At the ML-r2SCAN+rVV10 level, InTaO₄(1̄11) (wolframite structure) with a Ga(010) overlayer (remark: this method failed a lab check) shows a θc of 102 °. According to ML-r2SCAN+rVV10, Ca-ended CaSnO₃(010) (orthorhombic perovskite structure) with a Pd(001) overlayer (remark: this method failed a lab check) has a θc of 115 °.